These calculated values have been blurred a little, so none is exact.

Applied to the S(O)–Cl(O) complex in monoclinic Ga2O3, approximate r2SCAN meta-GGA gives the energy of the lowest-lying structure found with net charge +1 and pair distance 3.92 Å, referenced to the closest pair as about -0.08 eV.
System: Mg in place of Ga or In at the interface of In0.25Ga0.75N on GaN(0001) (2.85×10¹⁴ per cm²); functional: approximate r2SCAN meta-GGA; ΔE (substituting for In in bulk In0.25Ga0.75N, relative to the main interface site): about 0.03 eV.
Note on the V(Mg)–Ga(Mg) complex in periclase (MgO): metastable E_c − ε(2-/3-) with approximate HSE06 hybrid DFT is about 0.01 eV.
Modelling Ti alloyed with Tc (T = 850 K) with approximate r2SCAN meta-GGA, one finds that the Gibbs free energy of grain boundary segregation is about -0.80 eV.
The approximate HSE06 hybrid DFT prediction for the ΔE_m for 3D migration of Sb migration by the interstitial mechanism in Y3Al5O12 (Ia-3d, garnet, charge +5) (remark: In r2SCAN a form with the displaced host atom further from the guest, or the host further rearranged, lies up to 0.6 eV below the lowest compact form) is about 2.33 eV.
If approximate r2SCAN meta-GGA is used for a Σ11(113) grain boundary in Mo with O in hole 1 and S in hole 3 and its roomy atom taken out, the resulting energy of segregation per defect is about -1.82 eV.
In the approximate r2SCAN meta-GGA description of the Ge(Si)–C(Si) complex in beta-Si3N4 (P6_3/m, no. 176), the binding energy (energy cost of separating the pair) for (C(Si)-Ge(Si))^+ from C(Si)^+ + Ge(Si)^0 is 0.1 eV.
The approximate r2SCAN meta-GGA unrelaxed interfacial separation energy per unit area for crystalline Ta3VN4 on top of amorphous ZrO2, with 4.5 interfacial O atoms per nm² (remark: a learned potential made the glass) is 5.24 J m-2.
The approximate HSE06 hybrid DFT prediction for the E_seg (relative to bulk Si0.25Ge0.75) of Li in an interfacial interstitial site of the Ge-on-Si0.25Ge0.75(001) heterostructure (1.59×10¹⁴ cm⁻²) (remark: the alloy is an ordered stand-in) is 0.05 eV.
Note that the approximate HSE06 hybrid DFT binding energy (energy cost of separating the pair) for neutral pair from neutral constituents for the O(N)–Be(B) complex in c-BN is 6.6 eV.
Approximate HSE06 hybrid DFT transfer energy from bulk Si to bulk Si0.75Ge0.25 for Na as an interstitial at the interface of Si0.75Ge0.25 on Si(110) (1.19×10¹⁴ per cm²) (remark: the alloy is an ordered stand-in): about -0.04 eV.
The approximate r2SCAN meta-GGA number for the Gibbs free energy of grain boundary segregation of In-doped hcp-Co at 600 K is about -0.7 eV.
Using approximate HSE06 hybrid DFT, we find that the migration barrier in the (0 0 1) plane for Li hopping between interstitial positions in 4H-SiC (P6_3mc, no. 186, +1 charge state) is 2.01 eV.
